Surrogate-model predictions

## Si2N2O (Cmc21), Sb on Si's site next to interstitial H
surrogate HSE06 hybrid DFT results
remark: shallow levels aren't counted
transition level ε(+2/0) measured from the VBM: 2.21 eV